ML estimates for possibly hypothetical materials (not simulated directly):

compound	symmetry	functional	B [GPa]
indium palladium gallium germanide (In<sub>2</sub>Pd<sub>4</sub>GaGe<sub>3</sub>)	P-4m2	ML-DFT (r2SCAN)	110
Ba6Na6Ga2AgP10	R-3m	ML-r2SCAN+rVV10	40
calcium nickel oxide (CaNi<sub>3</sub>O<sub>5</sub>)	P2<sub>1</sub>/m	ML-r2SCAN+U	156
MnIr	P63/mmc	ML-DFT (r2SCAN)	216
TiCr<sub>3</sub>SiC<sub>2</sub>	I222	ML-DFT (r2SCAN)	183
CrFe<sub>5</sub>Co<sub>6</sub> intermetallic	Immm	ML-DFT (r2SCAN)	199
tantalum ruthenium boride (TaRuB<sub>2</sub>)	Pnma	ML-DFT (r2SCAN)	307
Zn<sub>5</sub>Ga intermetallic	Amm2	ML-DFT (r2SCAN)	75
F<sub>3</sub>Pd<sub>5</sub>	Cmmm	ML-DFT (r2SCAN)	97
PtGa intermetallic	Pmma	ML-DFT (r2SCAN)	169
platinum chromium iridium oxide (PtCrIrO<sub>6</sub>)	P4<sub>2</sub>nm	ML-DFT (r2SCAN)	251
C<sub>14</sub>F<sub>26</sub>N<sub>4</sub>	P-1	ML-r2SCAN+rVV10	12
CaLa2SnC	P4/mmm	ML-DFT (r2SCAN)	61
rhenium ruthenium osmium boride (Re<sub>3</sub>Ru<sub>2</sub>OsB<sub>9</sub>)	P-62m	ML-DFT (r2SCAN)	329
Y<sub>3</sub>IrAu<sub>2</sub>Mg<sub>3</sub> intermetallic	P-62m	ML-DFT (r2SCAN)	81
PdRh2Ir	Imm2	ML-DFT (r2SCAN)	284
Nb<sub>3</sub>SnRu<sub>4</sub> intermetallic	P4/mmm	ML-DFT (r2SCAN)	234
NiRhGaAl intermetallic	F-43m	ML-DFT (r2SCAN)	189
strontium indium tin germanide (SrIn<sub>2</sub>SnGe)	Fmmm	ML-DFT (r2SCAN)	42
Nb<sub>5</sub>Se<sub>4</sub>Te	Immm	ML-DFT (r2SCAN)	101
europium tin oxide (Eu<sub>2</sub>SnO<sub>4</sub>)	P2<sub>1</sub>/m	ML-DFT (r2SCAN)	70
Mo9K14O5	P21	ML-r2SCAN+rVV10	26
Sc5AlSb4	P4/mmm	ML-DFT (r2SCAN)	71
Ac4Th3O10	Cmce	ML-r2SCAN+U	112